These calculated values have been blurred a little, so none is exact.

When the fluorine–hydrogen complex (F_S–H_i) in molybdenite (MoS2) (P6_3/mmc, hexagonal) is treated with approximate HSE06, the association energy (E_F at midgap, positive = bound) is about 1.28 eV.
In the case of the fluorine–fluorine complex (F_O–F_O) in argutite (GeO2), the association energy (E_F at midgap, positive = bound) from approximate HSE06 is -0.3 eV.
What does approximate HSE06 give for the association energy ((N_O–Y_Al)^× from N_O^× + Y_Al^×, positive = bound) of the nitrogen–yttrium complex (N_O–Y_Al) in corundum (Al2O3)? about 0.0 eV.
Within approximate r²SCAN, the association energy ((Ga_Al–O_i)′′′′ from Ga_Al′′ + O_i′′, positive = bound) for the gallium–oxygen complex (Ga_Al–O_i) in sapphire (Al2O3) (remark: some electrons of Ga_Al–O_i(-4) may be the host's own; Ga_Al–O_i(-4) may not be converged; some electrons of Ga_Al(-2) may be the host's own) comes to about 0.2 eV.
The entry for the niobium–zinc complex (Nb_Sn–Zn_Sn) in rutile SnO2 records the approximate HSE06 association energy ((Nb_Sn–Zn_Sn)^× from Nb_Sn^• + Zn_Sn′, positive = bound) as 0.9 eV.
The approximate r²SCAN prediction for the association energy ((C_O–In_Ga)^•• from C_O^•• + In_Ga^×, positive = bound) of the carbon–indium complex (C_O–In_Ga) in β-Ga2O3 (C2/m, monoclinic) (remark: the host may rearrange around C_O–In_Ga(+2); the host may rearrange around C_O(+2)) is -0.3 eV.
Applied to the silver–hydrogen complex (Ag_Si–H_i) in Si, approximate HSE06 gives the association energy (E_F at the CBM, positive = bound) as 1.44 eV.
For Sr on La's site next to a vacancy of La in hexagonal La2O3 (P-3m1) (remark: the host may rearrange around Sr_La–v_La(-2); the host may rearrange around v_La(-1)), the approximate HSE06 association energy ((Sr_La–V_La)′′ from Sr_La′ + V_La′, positive = bound) is about -0.1 eV.
